ML estimates for materials that may not exist (not first-principles results):

Task: estimate the ML-r2SCAN meta-GGA result for Al3V on amorphous ZrO2 with 2 O/nm² between them (remark: a learned potential made the glass; this method failed a lab check).
Answer: metal gate effective work function 3.7 eV

Q: What does ML-r2SCAN meta-GGA give for non-crystalline Si₀.₄La₀.₃₇Ta₀.₂₃O₁.₀₈₉N₀.₅₆₁ (remark: a learned potential made the glass)?
A: The estimated bandgap energy with band tails included is 2.9 eV.

Q: What does ML-r2SCAN+rVV10 give for PrOF (I-43m)?
A: The shear elastic modulus is 56 GPa.

Q: What does ML-r2SCAN+rVV10 give for non-crystalline 71ZnO-20MgO-9SnO₂ (mol%) (remark: a learned potential made the glass)?
A: The energy of formation is -1.8 eV/atom.